Task: estimate the ML-r2SCAN result for amorphous Si49Fe28Al23 oxynitride with 70% N (remark: a learned potential made the glass).
Answer: static relative permittivity 10